{"formula": "AuAsO4", "sg": "P21/c, No. 14", "case": "(100) facet, from the bulk band edges", "xc": "ML-HSE06", "ionization potential [eV]": 9.18}
{"formula": "zinc dichloride", "sg": "P42/mnm, No. 136", "case": "(111) facet, from the bulk band edges", "xc": "ML-HSE06", "ionization potential [eV]": 8.47}
{"formula": "MgCd2As2", "sg": "Ibca, No. 73", "case": "(110) facet, from the bulk band edges", "xc": "ML-HSE06", "ionization potential [eV]": 4.71}
{"formula": "Rb3Mn4AgCl12", "sg": "Pm-3m, No. 221", "case": "(210) facet, from the bulk band edges", "xc": "ML-HSE06", "ionization potential [eV]": 6.86}